Q: What does ML-r2SCAN give for Al2Ti2HfGeSiO13 (P3) (remark: without LO-TO splitting)?
A: The highest zone-center phonon is 980 cm⁻¹.

Task: estimate the ML-r2SCAN result for orthorhombic BaVN₂ (Cmce, #64).
Answer: electron effective mass 1.77 electron masses